Q: What does ML-r²SCAN give for Mn3BiTe (P21/m)?
A: The estimated electronic band gap E$_g$ with SOC included is 0.1 eV.

Task: estimate the ML-r²SCAN+rVV10 result for Rb2Zr3Mn3TlSe9 (P-3m1).
Answer: estimated electronic band gap E$_g$ with SOC included 0.1 eV